Estimated by a model fitted to DFT

A complex of a C atom occupying a N site and F replacing a N atom in wurtzite GaN (space group P63mc) was studied in ML-estimated HSE06 (remark: shallow levels aren't counted), where its +1/-1 level, VBM-referenced equals 3.03 eV.
The As_O-Mo_Ga pair in β-Ga2O3 was studied in surrogate HSE06 (remark: shallow levels aren't counted), where its ε(0/-1) − E_V equals 3.72 eV.
Within surrogate HSE06, Ba on Zn's site next to Sn on Zn's site in wurtzite ZnO (remark: shallow levels aren't counted) is found to have a transition level for +2/+1 relative to the VBM of 2.43 eV.
Within ML-estimated HSE06, a single Be atom replacing Hf directly beside Sb substituting for Hf in HfSiO4 (space group I41/amd) (remark: shallow levels aren't counted) is found to have a ε(-3/-4) − E_V of 7.13 eV.
Within surrogate HSE06, a single Fe atom replacing Mo and Zr substituting for Mo side by side in bulk 2H-MoS2 (remark: shallow levels aren't counted) is found to have a thermodynamic -1/-2 level above the valence band of 0.27 eV.
A complex of As at a site normally held by O and substitutional Ge on the In site at nearest-neighbour separation in InGaZnO4 (space group P2/m) (an ordered alloy) was studied in ML-predicted HSE06 (remark: shallow levels aren't counted), where its +1/0 ionization level above the VBM equals 1.82 eV.
Within surrogate HSE06, a Ta_W substitution beside Mg replacing a W atom in bulk 2H-WS2 (remark: shallow levels aren't counted) is found to have a ε(-3/-4) above the valence band maximum of 1.4 eV.
Within ML-predicted HSE06, the O_C-Fe_i pair in diamond (remark: shallow levels aren't counted) is found to have a +1/0 level, VBM-referenced of 2.26 eV.
Within surrogate HSE06, a complex of Cu at an interstitial site and Ta substituting for Al at nearest-neighbour separation in α-Al2O3 (remark: shallow levels aren't counted) is found to have a ε(+3/+2) referenced to the valence band edge of 4.12 eV.
Within surrogate HSE06, the Cl_i defect and one Be atom in place of a host Si atom on neighbouring sites in orthorhombic Si2N2O (remark: shallow levels aren't counted) is found to have a transition level above valence band (+1/0) of 0.51 eV.
Within ML-predicted HSE06, the P_O-V_Si pair in α-quartz SiO2 (remark: shallow levels aren't counted) is found to have a E(0/-1) − E_VBM of 4.26 eV.
Within surrogate HSE06, the first-neighbour pair formed by the As vacancy and a single F atom replacing As in zinc-blende BAs (remark: shallow levels aren't counted) is found to have a transition level above valence band (-1/-2) of 1.77 eV.
The nearest-neighbour pair of Zr at a site normally held by Cd and the Co interstitial in zinc-blende CdTe was studied in ML-HSE06 (remark: shallow levels aren't counted), where its +3/+1 level, VBM-referenced equals 0.98 eV.
Within surrogate HSE06, P on the O site paired with a Ni_i interstitial in polar orthorhombic HfO2 (space group Pca21) (remark: shallow levels aren't counted) is found to have a transition level above valence band (0/-1) of 3.49 eV.
The Al_In-Cr_i complex in c-In2O3 was studied in ML-estimated HSE06 (remark: shallow levels aren't counted), where its ε(+2/+1) − E_V equals 2.21 eV.
Within estimated HSE06, substitutional Sb on the Al sublattice beside substitutional P on the Al sublattice in wurtzite AlN (remark: shallow levels aren't counted) is found to have a transition level above valence band (0/-2) of 4.89 eV.
Bi on Si's site next to interstitial Na in diamond cubic Si (space group Fd-3m) was studied in surrogate HSE06 (remark: shallow levels aren't counted), where its location of ε(+1/0) above the valence band edge equals 0.95 eV.
Within ML-estimated HSE06, the Ga_Si-Co_i complex in 4H-SiC (remark: shallow levels aren't counted) is found to have a transition level above valence band (0/-1) of 3.02 eV.
Within ML-predicted HSE06, Be on Hf's site next to Zn on Zr's site in Hf0.5Zr0.5O2 in hafnia's polar orthorhombic form, with Hf and Zr in alternate (001) planes (remark: shallow levels aren't counted) is found to have a 0/-1 level, VBM-referenced of 1.35 eV.
A nearest-neighbor pair of an Y atom occupying a Zr site and a Se_O substitution in monoclinic ZrO2 was studied in surrogate HSE06 (remark: shallow levels aren't counted), where its thermodynamic +1/-1 level above the valence band equals 1.94 eV.
Within surrogate HSE06, C in place of one Si atom next to a Mg_Si substitution in β-Si3N4 (remark: shallow levels aren't counted) is found to have a position of the -2/-4 level above the VBM of 5.07 eV.
Within ML-estimated HSE06, the nearest-neighbour configuration of a single Al atom replacing Ge and Zn occupying one Ge site in germanium (remark: shallow levels aren't counted) is found to have a transition level above valence band (-1/-2) of 0.28 eV.
Within ML-predicted HSE06, the nearest-neighbour configuration of Ti substituting for Mg and the C interstitial in MgO (space group Fm-3m) (remark: shallow levels aren't counted) is found to have a -1/-2 thermodynamic level (from VBM) of 5.99 eV.
Nb on La's site next to Y on Al's site in rhombohedral LaAlO3 was studied in estimated HSE06 (remark: shallow levels aren't counted), where its ε(0/-1) referenced to the valence band edge equals 4.94 eV.
C on Ge's site next to a vacancy of Ge in quartz-type GeO2 was studied in ML-estimated HSE06 (remark: shallow levels aren't counted), where its thermodynamic +1/0 level above the valence band equals 1.35 eV.